Surrogate-model predictions

When tetragonal zinc germanium arsenide (101) covered by hexagonal hafnium(0001) is calculated with ML-predicted r²SCAN+rVV10 (remark: this method failed a lab check: work of separation), the W_sep is 2.6 J/m^2.
When F-43m BP(100) on P42/mnm MgF2(100) is calculated with ML-predicted r²SCAN+rVV10, the W_sep is 0.5 J/m^2.
We ran ML-predicted r²SCAN+rVV10 on hexagonal zirconium diboride (0001) covered by full-Heusler Co2MnGe(110) and found that its W_sep is 4.6 J/m^2.
We ran ML-predicted r²SCAN+rVV10 on tetragonal tin(110) covered by C49 zirconium disilicide (001) and found that its W_sep is 1.6 J/m^2.